{"formula": "Ru(0001) on Ti2N(101) (anti-rutile structure)", "xc": "ML-r2SCAN+rVV10", "remark": "this method failed a lab check", "contact angle [degrees]": 79}
{"formula": "orthorhombic BiAgSr₆Sb₄", "sg": "Immm", "xc": "ML-r2SCAN+rVV10", "universal anisotropy index": 0.56}